Approximate values from a learned model (not simulated directly):

crystal  space group  theory  localised surface plasmon Q factor (−ε1/ε2) for 633 nm light
Zr₄Sc₃Ta₃Ir₂  P6₃/mmc  ML-r2SCAN  0.1